WSi<sub>2</sub>(110) contact to ML BiOI by ML-r2SCAN+rVV10 with HSE06 band edges (remark: this method failed a lab check) => Schottky barrier Φ<sub>n</sub> -0.6 eV
monolayer WSSe (S side down) on Ti2CCl2 by ML-r2SCAN+rVV10 with HSE06 band edges (remark: this method failed a lab check) => Schottky barrier Φ<sub>n</sub> 0.7 eV